Rough figures, taken from calculations and perturbed at random

formula; symmetry; system; theory; remark; result
monoclinic hafnium oxide; -; titanium-silicon pair (Ti_{Hf}–Si_{Hf}); approximate hybrid DFT (HSE06); "some electrons of Si_Hf–Ti_Hf(-3) may be the host's own; Si_Hf–Ti_Hf(-4) may not be converged"; (-3/-4) level's depth below the conduction band minimum 0.34 eV
theta-alumina; -; nitrogen at the oxygen position (N_{O}); approximate hybrid DFT (HSE06); -; (+2/+1) level's depth below the conduction band minimum 6.15 eV
4H-silicon carbide; -; complex formed by a carbon vacancy defect and vanadium at the silicon position; approximate hybrid DFT (HSE06); -; (-1/-2) level's depth below the conduction band minimum 0.73 eV
ordered Hf0.5Zr0.5O2; Pc; tungsten-magnesium pair (W_{Hf}–Mg_{Hf}), ordered alloy structure; approximate hybrid DFT (HSE06); "the host may rearrange around Mg_Hf–W_Hf(+3); the host may rearrange around Mg_Hf–W_Hf(+2)"; (+3/+2) level's depth below the conduction band minimum 5.08 eV
beta-gallium oxide; -; magnesium-carbon pair (Mg_{Ga}–C_{O}); approximate hybrid DFT (HSE06); -; (-1/-2) level's depth below the conduction band minimum 0.11 eV
low quartz (silica); -; hafnium-boron pair (Hf_{Si}–B_{Si}); approximate hybrid DFT (HSE06); the host may rearrange around B_Si–Hf_Si(+1); (+1/0) level's depth below the conduction band minimum 7.92 eV
diamond cubic Si; Fd-3m; Ga on Si's site next to interstitial Ni; approximate hybrid DFT (HSE06); -; (0/-1) level's depth below the conduction band minimum 0.38 eV